Rough figures, taken from calculations and perturbed at random

We ran approximate HSE06 on the 1NN complex of P on the Si sublattice with an empty N lattice site in β-Si3N4 (remark: P_Si–v_N can rearrange into a lower defect) and found that its energy of the 0/-3 transition below the conduction band bottom is 1.2 eV.

When an oxygen interstitial beside an oxygen atom at an interstitial site in α-quartz SiO2 is calculated with approximate HSE06, the CBM-referenced depth of ε(+1/0) is 6.82 eV.